Machine-learning estimates, not calculations

* monoclinic hafnia, Al–Mn complex (AlHf–MnHf): ML-DFT-HSE06 binding energy (positive if they attract) (Fermi level at the conduction band's bottom) -0.22 eV
* cubic boron arsenide (F-43m, no. 216), Na–Na complex (Na_i–Na_i): ML-predicted DFT-HSE06 binding energy (positive if they attract) (Na_i(+1) + Na_i(+1) + 2 e⁻ → Na_i–Na_i(0)) 0.1 eV
* alpha-aluminum oxide (R-3c, no. 167), Mg–Cl complex (Mg_Al–Cl_i): ML-DFT-HSE06 binding energy (positive if they attract) (between neutral defects) 3.46 eV
* wurtzite ZnO (P63mc), Ga on Zn's site next to La on Zn's site: estimated DFT-HSE06 binding energy (positive if they attract) (Ga_Zn(+1) + La_Zn(+1) → Ga_Zn–La_Zn(+2)) -0.39 eV
* diamond cubic silicon, P–Na complex (P_Si–Na_i): ML-DFT-HSE06 binding energy (positive if they attract) (P_Si(+1) + Na_i(+1) + 2 e⁻ → P_Si–Na_i(0)) 0.07 eV
* monoclinic zirconium dioxide (P21/c, no. 14), B–Ti complex (BZr–TiZr): ML-predicted DFT-HSE06 binding energy (positive if they attract) (B_Zr(0) + Ti_Zr(0) → B_Zr–Ti_Zr(0)) 0.31 eV
* alpha-quartz silica, Br–O complex (Br_O–O_i): ML-estimated DFT-HSE06 binding energy (positive if they attract) (Fermi level at the valence band's top) -0.5 eV
* cubic yttria (Ia-3, no. 206), Ti–Y complex (Ti_Y–Y_i): ML-DFT-HSE06 binding energy (positive if they attract) (Ti_Y(0) + Y_i(+2) → Ti_Y–Y_i(+2)) 1.58 eV
* ZnTe (F-43m), Na on Zn's site next to Te on Zn's site: surrogate DFT-HSE06 binding energy (positive if they attract) (Na_Zn(-1) + Te_Zn(+1) → Na_Zn–Te_Zn(0)) 0.44 eV
* 4H-SiC (P63mc), As on Si's site next to interstitial K: surrogate DFT-HSE06 binding energy (positive if they attract) (As_Si(+1) + K_i(+1) + 2 e⁻ → As_Si–K_i(0)) 0.27 eV
* rhombohedral LAO, C–H complex (C_O–H_i): surrogate DFT-HSE06 binding energy (positive if they attract) (C_O(-2) + H_i(+1) → C_O–H_i(-1)) 2.12 eV
* bixbyite indium(III) oxide, Ca–O complex (Ca_In–O_i): ML-estimated DFT-HSE06 binding energy (positive if they attract) (Ca_In(-1) + O_i(+1) → Ca_In–O_i(0)) 1.09 eV